ML-r²SCAN predicts that the (131) Rh5Sb surface [Cmmm, No. 65] has a work function Φ of 4.86 eV.
ML-r2SCAN+rVV10 with HSE06 band edges gives monolayer Bi2Te3 on a Zn(10-10) electrode (remark: this method failed a lab check) an n-type Schottky barrier of -0.64 eV.